Learned estimates of DFT results for known or invented materials

According to ML-r2SCAN with HSE06 band edges, the RhSi/F-terminated diamond (001) contact (remark: this method failed a lab check) has a Φ$_{Bn}$ of 1.62 eV.

At the ML-r2SCAN with HSE06 band edges level, Ir on ZnO(0001) (remark: this method failed a lab check) shows a Φ$_{Bn}$ of 1.10 eV.

At the ML-r2SCAN with HSE06 band edges level, Y on c-BN(110) (remark: this method failed a lab check) shows a Φ$_{Bn}$ of 2.96 eV.

According to ML-r2SCAN with HSE06 band edges, the TiOs/AlGaN$_{2}$ (000$\bar{1}$) contact (remark: this method failed a lab check) has a Φ$_{Bn}$ of 1.87 eV.

At the ML-r2SCAN with HSE06 band edges level, the TiB$_{2}$/AlAs (001) contact (remark: this method failed a lab check) shows a Φ$_{Bn}$ of 0.74 eV.

According to ML-r2SCAN with HSE06 band edges, the HfRu/SiGe (001) contact (remark: this method failed a lab check) has a Φ$_{Bn}$ of 0.55 eV.

According to ML-r2SCAN with HSE06 band edges, YIn on AlGaSb2(001) (remark: this method failed a lab check) has a Φ$_{Bn}$ of 0.18 eV.

At the ML-r2SCAN with HSE06 band edges level, the VSi$_{2}$/AlN (000$\bar{1}$) contact (remark: this method failed a lab check) shows a Φ$_{Bn}$ of 1.93 eV.

According to ML-r2SCAN with HSE06 band edges, Hf5Ge3 on 6H-SiC(000-1) (remark: this method failed a lab check) has a Φ$_{Bn}$ of 0.93 eV.

At the ML-r2SCAN with HSE06 band edges level, the Be$_{2}$Fe/GaN (10$\bar{1}$0) contact (remark: this method failed a lab check) shows a Φ$_{Bn}$ of 0.74 eV.

According to ML-r2SCAN with HSE06 band edges, Pd3Pb on SiGe(001) (remark: this method failed a lab check) has a Φ$_{Bn}$ of 0.75 eV.

At the ML-r2SCAN with HSE06 band edges level, the NiAl/Si (111) contact (remark: this method failed a lab check) shows a Φ$_{Bn}$ of 0.51 eV.

At the ML-r2SCAN with HSE06 band edges level, Mg2Cu on 3C-SiC(001) (remark: this method failed a lab check) shows a Φ$_{Bn}$ of 0.44 eV.

At the ML-r2SCAN with HSE06 band edges level, the VP$_{4}$/CdS (10$\bar{1}$0) contact (remark: this method failed a lab check) shows a Φ$_{Bn}$ of 0.38 eV.

According to ML-r2SCAN with HSE06 band edges, the CuAl/Si (110) contact, with Li segregated at the interface (remark: this method failed a lab check) has a Φ$_{Bn}$ of 0.45 eV.

According to ML-r2SCAN with HSE06 band edges, the FeAl/ZnTe (110) contact (remark: this method failed a lab check) has a Φ$_{Bn}$ of 0.97 eV.